Estimates, from a fitted model

V₆Al₃O₁₆ displays an ML-estimated highest zone-centre phonon frequency of 920 cm⁻¹.